Neural-network predictions for known or invented materials (not first-principles results):

[ML-HSE06 with spin–orbit coupling] InGaAs (In fraction 0.1875)–ZnCdSe (Zn fraction 0.875) heterointerface, pseudomorphic on GaAs(001) (remark: this method failed a lab check): electron barrier from the first layer into the second = 0.19 eV
[ML-r2SCAN] CsCN5 (space group P21/c): formation energy = 0.02 eV/atom
[ML-r2SCAN+rVV10 with HSE06 band edges] CaCrO4(100)/SrUO4(01-12) heterojunction, coincidence cell 2: valence offset (film less substrate) = -0.91 eV
[an ML model of a learned potential] a-AsTe (atomic ratio As:Te = 28:72): density = 5.59 g/cm³
[ML-r2SCAN] Mn (space group P4132, No. 213), Sr as a dilute alloying solute: heat of solution from its element = 3.00 eV
[ML-r2SCAN] CSc4 (space group R-3m, No. 166): predicted band gap = 0.00 eV
[ML-HSE06 with spin–orbit coupling] GaPSb (Sb fraction 0.0625)–AlGaP (Al fraction 0.375) heterointerface, pseudomorphic on AlAs0.0625P0.9375(110) (remark: this method failed a lab check): hole barrier from the first layer into the second = 0.43 eV
[ML-r2SCAN] CsNH2SO3 (space group Pnma): formation energy = -1.24 eV/atom